Estimates, from a fitted model

For each compound: ML-estimated modulus of compression [gigapascals]; ML-estimated indentation hardness [GPa]
Sn0.4Ge0.6 is 63, 4.44
NaYSiS4 is 36.7, 2.68
Mo3Re2Al3 is 228, 7.1
La2Si3 is 76, 5.4
PrY2 is 36.8, 0.56
Fe3P0.3S0.7 (I-4, No. 82) is 144, 5.9
CuEu(FeAs)4 is 78, 4.82
W3I (Pm-3n, No. 223) is 141, 5.5
Sm1.6Bi0.4Ir2O7 is 192, 10.4
Ti0.94Zr0.06 is 103, 2.49
Hg2Ir is 100, 2.12
NaSO3 is 29.1, 1.88
Ho4Fe2Li is 47.3, 2.04
Pd0.9499As0.0501 is 188, 1.14
CaSb2Ga2 (I4/mmm, No. 139) is 49.9, 3.30
I(NH3)3F5 is 13.2, 0.62